Rough figures, taken from calculations and perturbed at random

The -3 state of vacancy-assisted Sc on Ga sites (with V_Ga) in GaN (wurtzite) was studied in approximate r2SCAN, where its kinetic barrier to long-range diffusion (within the (0 0 1) plane) equals 2.04 eV.
Within approximate r2SCAN, Br migration by the interstitial mechanism in SnO2 (space group P42/mnm) (rutile, charge -1) (remark: In r2SCAN a form with the displaced host atom further from the guest, or the host further rearranged, lies up to 0.5 eV below the lowest compact form) is found to have a kinetic barrier to long-range diffusion (along [0 0 1]) of 0.04 eV.
Within approximate r2SCAN, Ru(i)(+1) in α-Al2O3 (unpaired electrons: 1) is found to have a long-range migration barrier (within the (0 0 1) plane) of 2.66 eV.
Diffusing Cl interstitials, q = -1 in WSe2 (space group P63/mmc) (bulk 2H) was studied in approximate r2SCAN (remark: r2SCAN's barrier changed by -0.29 eV from the smaller supercell to the larger, so it may not be converged in the cell's size), where its diffusion barrier (within the (0 0 1) plane) equals 1 eV.